A fitted model's guesses (not calculations).

When orthorhombic Sb1 Sn3 Y2(010) in Amm2 is calculated with ML-r²SCAN+rVV10, the E$_{vac}$ − E$_F$ is 4.12 eV.
We ran ML-r²SCAN+rVV10 on amorphous Zr72Sc28 oxide (remark: a learned potential made the glass) and found that its formation energy per atom is -3.70 eV/atom.
We ran ML-r²SCAN on amorphous Sn52Mo48 oxide (remark: a learned potential made the glass) and found that its ε$_s$ is 12.8.
When tetragonal Ba4 In3 Pd1 Sb1 Ta2 W15 in P4/nmm is calculated with ML-r²SCAN, the estimated band gap is 0.00 eV.
We ran ML-r²SCAN+rVV10 on tetragonal Ge1 S2 in I-42d and found that its shear modulus G is 17.5 GPa.
We ran ML-r²SCAN+rVV10 with HSE06 band edges on monolayer BiOCl on Ta(110) (remark: this method failed a lab check) and found that its Φ$_{Bn}$ is -0.45 eV.
We ran ML-HSE on Zn(AsF6)2 in P-1 and found that its optical permittivity ε$_{opt}$ is 2.09.
We ran ML-r²SCAN+rVV10 with HSE06 band edges on Fm-3m CaS(100) on Cmc21 Si2N2O(110) and found that its band offset VBM(CaS) − VBM(Si$_2$N$_2$O) is 0.73 eV.
We ran ML-r²SCAN+rVV10 on triclinic As20 H36 La1 N6 S2 in P-1 and found that its heat of formation is -0.22 eV/atom.
When the (010) surface of Sc2Ge2O7 in C2/m (from the bulk band edges) is calculated with ML-r²SCAN, the ionization potential (IP) is 7.33 eV.
We ran ML-r²SCAN+rVV10 on the In(101)–ML SnO interface and found that its unrelaxed separation energy per unit area is 0.37 J/m².
When a-Mg$_{0.61}$Ba$_{0.25}$Sr$_{0.14}$O is calculated with ML-r²SCAN+rVV10 (remark: a learned potential made the glass), the elastic modulus is 71 GPa.
We ran ML-r²SCAN+rVV10 on the interface between Cd(0001) and YSi(010) (remark: this method failed a lab check) and found that its work of separation is 1.50 J/m².
When the a-HfO$_2$–Fe$_3$Tc interface is calculated with ML-r²SCAN (remark: a learned potential made the glass; this method failed a lab check), the effective work function of the metal on the dielectric is 4.19 eV.
We ran ML-r²SCAN+rVV10 on the point defect Vac$_{\mathrm{N}}^{0}$ in tetragonal Al1 Fe1 In1 N3 in I4/m (in the nitrogen-rich limit) and found that its formation energy E$_f$ is 1.91 eV.
When cubic Li2 Pd1 Sn1 in F-43m is calculated with ML-r²SCAN, the shear modulus G is 30.4 GPa.
We ran ML-r²SCAN+rVV10 on amorphous Fe74Y26 oxide (remark: a learned potential made the glass) and found that its elastic modulus is 104 GPa.
We ran ML-r²SCAN on monoclinic As3 N5 in C2/c (temp. 300 K) and found that its κ$_L$ (isotopically pure) is 2.73 W/(m K).
When CaCuSn2 in P4/mmm is calculated with ML-r²SCAN, the unscreened plasma frequency is 6.37 eV.
We ran ML-r²SCAN on a learned potential's paths on Cu hopping between interstitial positions in cubic Cu3 P6 Si3 Sn2 in I-43m (ion charge: 2, path: the easiest) and found that its E$_{mig}$ is 0.38 eV.
When cubic ScPtSb(100) on a trigonal CaZn$_2$P$_2$(0001) substrate is calculated with ML-r²SCAN+rVV10 with HSE06 band edges, the band offset VBM(ScPtSb) − VBM(CaZn$_2$P$_2$) is 0.90 eV.
We ran ML-rev-vdW-DF2 on monoclinic H4 Hg1 Se2 Te5 Th2 in P2/c and found that its heat of formation is -0.61 eV/atom.
When trigonal Au11 La5 Na1 P1 Sb10 in P-3m1 is calculated with ML-HSE, the estimated band gap is 0.00 eV.
We ran ML-GGA-PBEsol on MgTi3Na2N6 in C2/m and found that its heat of formation is -1.08 eV/atom.